# Neural-network predictions for known or invented materials (not first-principles results)

At the ML-DFT (r2SCAN) level, rhombohedral Y4Zn3Sn in R-3m shows a magnetization M of 0.00 Bohr magnetons per atom.

According to ML-DFT (r2SCAN), monoclinic Ag2ZnSiTe3S in Cm has an ionic contribution to the dielectric constant of 2.9.